Estimates, from a fitted model

Table. ML-estimated fundamental gap [electron volts].
K$_{0.3}$GaSn$_{0.7}$Te$_3$ 0.93
Ru$_{0.9}$Fe$_{0.1}$S$_2$ 1.22
ZnTbKTe$_3$ 1.73
Ga$_2$ZnTa$_{0.2}$S$_{3.8}$ 2.81
Tb0.03Eu0.97VO4 3.27
Mg0.95Sr0.05Te 3.45
Na0.99Ag0.01InSnS4 2.37
Pt$_2$Cs$_4$LaI$_{15}$ 1.34
Mn$_{0.73}$Pd$_{0.27}$Cl$_2$ 2.89
Cr₀.₆HoFe₀.₄O₃ (space group Pnma) 1.99
Al$_3$Te$_2$Se 1.99
Sn$_2$Zn$_2$CdP$_6$Ge 1.61
Mg3SnSb2Se8 1.24
BaNb2(PO4)3 3.27
Sc$_{0.11}$Ga$_{0.89}$N 3.47
AgFPbSe 1.49